Formula & Space group & System & Theory & Surface energy [J/m2] \\
\hline
orthorhombic Sc$_4$SiGe$_7$Sb$_4$ (010) surface & Imm2, no. 44 & - & ML-r2SCAN & 0.69 \\
Bi2OSe2 & Cmc21 & (100) surface & ML-r2SCAN & 0.33 \\
hexagonal NaScMg$_2$Hf$_2$ (30$\bar{3}$1) surface & P$\bar{6}$m2, no. 187 & - & ML-r²SCAN+rVV10 & 1.00 \\
Zn5Sb2Te5S3 & Imm2 & (010) surface & ML-r2SCAN & 0.25 \\
monoclinic CuAlTeS (110) surface & Cc, no. 9 & - & ML-r2SCAN & 0.43 \\
tetragonal KAg$_2$VO$_4$ (100) surface & I$\bar{4}$2d, no. 122 & - & ML-r²SCAN+rVV10 & 0.57 \\
hexagonal BaZr$_6$Si$_4$ (11$\bar{2}$2) surface & P6$_3$/mcm, no. 193 & - & ML-r2SCAN & 1.41 \\
orthorhombic Zn$_3$SeS$_2$ (010) surface & Pnma, no. 62 & - & ML-r²SCAN+rVV10 & 0.54 \\
cubic La$_3$Ru$_4$Si$_{13}$ (110) surface & Pm$\bar{3}$n, no. 223 & - & ML-r2SCAN & 1.26 \\
trigonal W$_3$C$_2$ (10$\bar{1}$0) surface & P31m, no. 157 & - & ML-r2SCAN & 3.19 \\
monoclinic ScIn$_2$Br$_5$ (110) surface & C2/c, no. 15 & - & ML-r²SCAN+rVV10 & 0.18 \\
tetragonal Ra$_2$AuYO$_4$ (100) surface & P4/mmm, no. 123 & - & ML-r2SCAN & 0.83 \\
trigonal ZrTi$_4$CuSnAs$_2$ (10$\bar{1}$1) surface & P3m1, no. 156 & - & ML-PBEsol & 1.70 \\
monoclinic ZrHf$_8$S$_6$ (001) surface & P2/m, no. 10 & - & ML-r2SCAN & 1.16 \\
CoCrO4 & P21 & (001) surface & ML-r²SCAN+U+rVV10 & 0.44 \\
BaIn2Sn2P2 & R-3m & (0001) surface & ML-r2SCAN & 0.64 \\